ML-r²SCAN+U gives CuFeNiO5Sn (P1) (remark: without LO-TO splitting) a highest Γ-point phonon frequency of 645 1/cm.
ML-r²SCAN predicts that TiNb2O7 (Cm) (remark: without LO-TO splitting) has a highest Γ-point phonon frequency of 932 1/cm.
ML-r²SCAN predicts that RhPt3Ge2 (P1) (remark: without LO-TO splitting) has a highest Γ-point phonon frequency of 271 1/cm.
ML-r²SCAN+U predicts that MgMoS6Sc2 (P1) (remark: without LO-TO splitting) has a highest Γ-point phonon frequency of 374 1/cm.
ML-r²SCAN+rVV10 gives AlCs2InSe4 (C2/c) (remark: without LO-TO splitting) a highest Γ-point phonon frequency of 397 1/cm.
ML-r²SCAN gives AlAs4Bi4V3 (I4/mmm) (remark: without LO-TO splitting) a highest Γ-point phonon frequency of 311 1/cm.
ML-r²SCAN0 gives Ac2LuO6Y (C2/m) (remark: without LO-TO splitting) a highest Γ-point phonon frequency of 651 1/cm.
ML-r²SCAN predicts that Ba2CoCu2O2S2 (I4/mmm) (remark: without LO-TO splitting) has a highest Γ-point phonon frequency of 471 1/cm.
ML-r²SCAN predicts that BaBi2O4 (P21) (remark: without LO-TO splitting) has a highest Γ-point phonon frequency of 630 1/cm.
ML-r²SCAN gives BaCa(CO3)2 (R-3) (remark: without LO-TO splitting) a highest Γ-point phonon frequency of 1436 1/cm.
ML-r²SCAN+rVV10 predicts that Ge5H9C10N3 (P-1) (remark: without LO-TO splitting) has a highest Γ-point phonon frequency of 3233 1/cm.
ML-r²SCAN predicts that AgAsCuO4 (R3) (remark: without LO-TO splitting) has a highest Γ-point phonon frequency of 830 1/cm.